Properties predicted by machine learning for materials that may not exist (not first-principles results):

ML-r2SCAN+rVV10 gives NaMg23ON7F24 (space group P4mm, tetragonal) (T = 300 K) a 4ph percentage of the scattering rate of heat-carrying modes of 10.
ML-r2SCAN+rVV10 gives AlGeSe3 (space group P-31m) (at 300 K) a 4ph percentage of the scattering rate of heat-carrying modes of 4.2.
ML-DFT (r2SCAN) predicts that Bi(SO4)(OH) (space group P21/c, monoclinic) (T = 300 K) has a 4ph percentage of the scattering rate of heat-carrying modes of 20.
ML-r2SCAN+rVV10 gives HgSrTe2 (space group R3m, rhombohedral) (T = 300 K) a 4ph percentage of the scattering rate of heat-carrying modes of 23.
ML-DFT (r2SCAN) gives Cu6TaCrS8 (space group P-4m2, tetragonal) (T = 300 K) a 4ph percentage of the scattering rate of heat-carrying modes of 13.
ML-r2SCAN+U predicts that MgNi9O10 (space group P-1, triclinic) (T = 300 K) has a 4ph percentage of the scattering rate of heat-carrying modes of 5.3.
ML-DFT (r2SCAN) predicts that CaLaY4HS2O15 (space group P-1, triclinic) (T = 300 K) has a 4ph percentage of the scattering rate of heat-carrying modes of 11.
ML-DFT (r2SCAN) predicts that In2TeSe2 (space group Cc, monoclinic) (T = 300 K) has a 4ph percentage of the scattering rate of heat-carrying modes of 18.
ML-r2SCAN+rVV10 predicts that C7H7N5O2S (space group P-1, triclinic) (T = 300 K) has a 4ph percentage of the scattering rate of heat-carrying modes of 23.
ML-DFT (r2SCAN) gives Mg2Sc9CdS6N3O6 (space group Pnma, orthorhombic) (T = 300 K) a 4ph percentage of the scattering rate of heat-carrying modes of 8.
ML-r2SCAN+U gives Y2AgNiO5 (space group Pna21, orthorhombic) (T = 300 K) a 4ph percentage of the scattering rate of heat-carrying modes of 9.
ML-DFT (r2SCAN) gives Zn2GaV3O8 (space group P-6m2, hexagonal) (T = 300 K) a 4ph percentage of the scattering rate of heat-carrying modes of 4.1.